formula & space group & system & theory & remark & defect formation enthalpy with the Fermi energy at midgap [eV] \\
\hline
Co2NbYSb2 & P-4m2 & vacant antimony site (Vac_Sb), defect formation energy minimized over growth conditions & ML-r2SCAN+rVV10 with HSE06 band edges & further charges may be stable & 4.37 \\